Neural-network predictions:

When LuAl3S6 (R3m, No. 160) is calculated with ML-HSE06+D3, the estimated least direct gap is 2.65 eV. When BaMgH4 (Cmc21, No. 36) is calculated with ML-r2SCAN, the estimated least direct gap is 3.47 eV. We ran ML-HSEsol on CuMn2BO4 (I-4, No. 82) and found that its estimated least direct gap is 2.43 eV. We ran ML-r²SCAN+rVV10 on CsAlSnBr6 (P312, No. 149) and found that its estimated least direct gap is 3.48 eV. When Bi2CuThSe5 (Cmc21, No. 36) is calculated with ML-HSE06, the estimated least direct gap is 1.21 eV. We ran ML-HSE06 on Li8As2Se (R3m, No. 160) and found that its estimated least direct gap is 2.35 eV. We ran ML-HSE06 on CaY3Tc4O12 (P1) and found that its estimated least direct gap is 1.55 eV. We ran ML-HSE06 on ordered Sn0.75Si0.25S2 (P-4m2, No. 115) and found that its estimated least direct gap is 1.79 eV. When TlNaUCl6 (P-31c, No. 163) is calculated with ML-r²SCAN+U, the estimated least direct gap is 1.82 eV. When AcGaH6 (R-3m, No. 166) is calculated with ML-r2SCAN, the estimated least direct gap is 3.31 eV. When Sr2Sc2O5 (Cmcm, No. 63) is calculated with ML-r2SCAN, the estimated least direct gap is 3.65 eV. We ran ML-HSE06 on CsK2InO3 (C2/m, No. 12) and found that its estimated least direct gap is 3.52 eV. When RbInPaTe3 (Cmcm) is calculated with ML-HSE06, the estimated least direct gap is 1.86 eV. When Zn3(GaO3)(CO3)(OH) (C2) is calculated with ML-HSE06, the estimated least direct gap is 4.68 eV. When Cs2B2P2O9 (P-1, No. 2) is calculated with ML-r2SCAN, the estimated least direct gap is 6.41 eV. When K3YSb2Se6 (C2/m, No. 12) is calculated with ML-HSE06, the estimated least direct gap is 2.19 eV. When CuSn2O5 (Cmcm) is calculated with ML-r²SCAN+U, the estimated least direct gap is 1.52 eV. We ran ML-HSE06 on ordered Zn0.75Hg0.25Ga2S4 (P-4m2, No. 115) and found that its estimated least direct gap is 2.52 eV. We ran ML-r2SCAN on Ba4MgBe4Cd3As8 (P1) and found that its estimated least direct gap is 1.07 eV. We ran ML-HSE06 on Sc3Ga2FeS3O6 (P-1) and found that its estimated least direct gap is 1.96 eV. We ran ML-r2SCAN on Ti2GaFe2PdBr21 (P21) and found that its estimated least direct gap is 1.07 eV. We ran ML-r²SCAN+rVV10 on Tl2MnMoS4 (Fddd) and found that its estimated least direct gap is 0.79 eV. When Sr2DyV3O11 (P21/c, No. 14) is calculated with ML-HSE06 (remark: 4f levels left out), the estimated least direct gap is 4.95 eV. When Ge3As2Se3 (P2/c, No. 13) is calculated with ML-r²SCAN+rVV10, the estimated least direct gap is 0.62 eV. When Ni7Al2O10 (P21/m, No. 11) is calculated with ML-r²SCAN+U, the estimated least direct gap is 3.39 eV. When NdLuN2 (R-3m, No. 166) is calculated with ML-HSE06 (remark: 4f levels left out), the estimated least direct gap is 1.01 eV. We ran ML-HSE06 on FeCoS4O16 (P-1, No. 2) and found that its estimated least direct gap is 1.48 eV. We ran ML-r2SCAN on AgCu3S2 (I-42d, No. 122) and found that its estimated least direct gap is 0.59 eV. When LiTl2InCl6 (R3, No. 146) is calculated with ML-HSE06, the estimated least direct gap is 4.54 eV. When Li3AgH4 (Pmn21, No. 31) is calculated with ML-HSE06+D3, the estimated least direct gap is 3.92 eV. We ran ML-r²SCAN+U on Rb2Np2(PO4)F7 (P21/c, No. 14) and found that its estimated least direct gap is 1.90 eV. When Na2Rb2PbO4 (R3, No. 146) is calculated with ML-r2SCAN, the estimated least direct gap is 1.99 eV.